Machine-learning estimates, not calculations

crystal  symmetry  system  functional  remark  result
sapphire (aluminum oxide)  -  Nb-Hf pair ($\mathrm{Nb_{Al}}$–$\mathrm{Hf_{Al}}$)  ML-predicted HSE06  shallow levels aren't counted  (2+/+) double donor level above the valence band 4.14 eV
baddeleyite (zirconium dioxide)  -  W-In pair ($\mathrm{W_{Zr}}$–$\mathrm{In_{Zr}}$)  ML-estimated HSE06  shallow levels aren't counted  (0/-) acceptor level above the valence band 3.74 eV
4H-silicon carbide  -  N-Sn pair ($\mathrm{N_{i}}$–$\mathrm{Sn_{C}}$)  ML-predicted HSE06  shallow levels aren't counted  (2+/+) double donor level above the valence band 0.62 eV
beta-Ga2O3  C2/m  Ni on Ga's site next to interstitial C  surrogate HSE06  shallow levels aren't counted  (0/-) acceptor level above the valence band 3.78 eV
alpha-quartz silicon dioxide  P3$_{2}$21, trigonal  Zn-F pair ($\mathrm{Zn_{Si}}$–$\mathrm{F_{O}}$)  estimated HSE06  shallow levels aren't counted  (0/-) acceptor level above the valence band 1.51 eV
monoclinic ordered Hf$_{0.5}$Zr$_{0.5}$O$_{2}$  Pc, monoclinic  Zn-Al pair ($\mathrm{Zn_{Hf}}$–$\mathrm{Al_{Hf}}$), atomically ordered alloy  ML-predicted HSE06  shallow levels aren't counted  (3-/5-) transition level above the valence band 5.52 eV
Si (silicon)  -  defect pair of vanadium in an interstitial position and Bi on a lattice site  ML-HSE06  shallow levels aren't counted  (+/0) donor level above the valence band 0.81 eV
tetragonal rutile stannic oxide  -  vacancy-Ge pair ($\mathrm{V_{Sn}}$–$\mathrm{Ge_{Sn}}$)  surrogate HSE06  shallow levels aren't counted  (3-/4-) transition level above the valence band 2.6 eV
bixbyite indium(III) oxide  -  vacancy-Hf pair ($\mathrm{V_{In}}$–$\mathrm{Hf_{In}}$)  ML-HSE06  shallow levels aren't counted  (2+/+) double donor level above the valence band 0.49 eV
2H-tungsten diselenide  -  Na-Re pair ($\mathrm{Na_{i}}$–$\mathrm{Re_{W}}$)  ML-predicted HSE06  shallow levels aren't counted  (+/0) donor level above the valence band 0.94 eV
cubic C (carbon)  Fd$\bar{3}$m, cubic  Sr-vacancy complex ($\mathrm{V_{C}}$–$\mathrm{Sr_{C}}$)  ML-estimated HSE06  shallow levels aren't counted  (2+/+) double donor level above the valence band 0.17 eV
ZnTe (zinc telluride)  -  Si-Lu pair ($\mathrm{Si_{Zn}}$–$\mathrm{Lu_{Zn}}$)  surrogate HSE06  shallow levels aren't counted  (3+/+) transition level above the valence band 0.87 eV
BN  F-43m  K on B's site next to S on N's site  surrogate HSE06  shallow levels aren't counted  (+/0) donor level above the valence band 1.66 eV
cubic Y2O3  Ia-3  Zr on Y's site next to interstitial Fe  ML-predicted HSE06  shallow levels aren't counted  (3+/2+) triple donor level above the valence band 1.92 eV
cuprite copper(I) oxide  -  Co-Ti pair ($\mathrm{Co_{i}}$–$\mathrm{Ti_{Cu}}$)  surrogate HSE06  shallow levels aren't counted  (+/0) donor level above the valence band 1.24 eV
ZnSe (zinc(II) selenide)  -  F-Cd pair ($\mathrm{F_{i}}$–$\mathrm{Cd_{Zn}}$)  estimated HSE06  shallow levels aren't counted  (0/-) acceptor level above the valence band 0.25 eV